# Learned estimates of DFT results for real and hypothetical materials (not simulated directly)

ML-r²SCAN and r²SCAN+rVV10 run on trigonal La₂TeS₂ (P3̄m1, trigonal) finished: electronic polarisability = 23.4 Å³ per formula unit